Machine-learning estimates, not calculations

When V$_\text{Hf}$-V$_\text{Hf}$ in monoclinic hafnium(IV) oxide (space group P2$_1$/c, No. 14) is calculated with ML-HSE06 (remark: shallow levels aren't counted), the (2-/3-) defect level below the bottom of the conduction band is 3.5 eV.